Estimated by a model fitted to DFT

- Si2N2O (Cmc21), Ru_int in the +2 charge state, orthorhombic: ML-r2SCAN migration barrier 0.82 eV
- Y2O3 (Ia-3), +5 state of P interstitial, bixbyite: ML-estimated r2SCAN migration energy 2.75 eV